# Output of a DFT surrogate (not calculations)

compound & functional & remark & per-atom formation energy [eV per atom] \\
\hline
non-crystalline Co₇₀B₃₀ & ML-r²SCAN & a learned potential made the glass & -0.01 \\